amorphous Ge–Se–S (29 at.% Ge, 29 at.% Se and 42 at.% S) by ML-r2SCAN+rVV10 (remark: a learned potential made the glass) => ρ 3.2 g/cm3
amorphous AlBaOx (Al:Ba = 63:37) by ML-r2SCAN+rVV10 (remark: a learned potential made the glass) => ρ 4.1 g/cm3
amorphous TaSiBOx (Ta:Si:B = 58:30:12) by ML-r2SCAN+rVV10 (remark: a learned potential made the glass) => ρ 5.4 g/cm3
amorphous SiTaOx (Si:Ta = 52:48) by ML-r2SCAN+rVV10 (remark: a learned potential made the glass) => ρ 4.8 g/cm3
amorphous TiHfAlOx (Ti:Hf:Al = 36:34:30) by ML-r2SCAN+rVV10 (remark: a learned potential made the glass) => ρ 5.9 g/cm3
amorphous As–Te–S (4 at.% As, 89 at.% Te and 7 at.% S) by ML-r2SCAN+rVV10 (remark: a learned potential made the glass) => ρ 5.6 g/cm3
amorphous AlWYOx (Al:W:Y = 50:37:13) by ML-r2SCAN+rVV10 (remark: a learned potential made the glass) => ρ 4.9 g/cm3
amorphous AlWSiOx (Al:W:Si = 59:23:18) by ML-r2SCAN+rVV10 (remark: a learned potential made the glass) => ρ 4.0 g/cm3